Estimated by a model fitted to DFT

Task: estimate the ML-r²SCAN+rVV10 result for Ca2PI (0001) on top of hexagonal CdSe (0001)A.
Answer: ideal work of separation (W_sep) 0.84 J/m^2

Q: What does ML-r²SCAN+rVV10 give for Ir (111) on a Mo2C (101) substrate (remark: this method has passed no lab check, and failed one on pairs that react)?
A: The separation work is 4.46 J/m^2.

Q: What does ML-r²SCAN+rVV10 give for KN3 (001) on top of KAuO2 (010)?
A: The ideal work of separation (W_sep) is 0.23 J/m^2.

Q: What does ML-r²SCAN+rVV10 give for Cr3C2 (001) on top of ZrMo2 (100)?
A: The ideal work of separation (W_sep) is 5.27 J/m^2.

Q: What does ML-r²SCAN+rVV10 give for P63/mmc Cd(10-10) on P63mc AlN(11-20) (remark: this method failed a lab check: work of separation)?
A: The ideal work of separation (W_sep) is 0.95 J/m^2.

Task: estimate the ML-r²SCAN+rVV10 result for Hf(0001) on RuO2(101) (rutile structure) (remark: this method has passed no lab check, and failed one on pairs that react).
Answer: separation work 5.88 J/m^2

Q: What does ML-r²SCAN+rVV10 give for NbGe2 (10-10) on top of TbAs (100)?
A: The ideal work of separation (W_sep) is 1.64 J/m^2.

Task: estimate the ML-r²SCAN+rVV10 result for KAlF4 (102) on top of SnSe (100) (Pnma).
Answer: ideal work of separation (W_sep) 0.2 J/m^2